Machine-learning estimates, not calculations

tetragonal SnO, (As_Sn + Na_Sn) complex by ML-HSE06 -> E_bind ((As_Sn–Na_Sn)⁰ from As_Sn⁺ + Na_Sn⁻, energy released on pairing) 0.47 eV
GaN (P63mc), Ta migration by the interstitial mechanism, wurtzite, charge +5 by ML-HSE06 -> migration barrier 1.92 eV
monoclinic HfO2 (P21/c), interstitial Ru (Ru_i) diffusion, doubly positive by ML-HSE06 -> migration barrier 3.86 eV
argutite (GeO2), (C_Ge + Ga_Ge) complex by ML-HSE06 -> E_bind (neutral defects, energy released on pairing) 0.75 eV